I3IrSr4 in Cm; ML-r²SCAN+rVV10; formation energy from the elements -1.2 eV per atom
Sn$_{21}$O$_6$(OH)$_{14}$Br$_{16}$ in R32, No. 155; ML-r²SCAN; electron band mass 2.6 m₀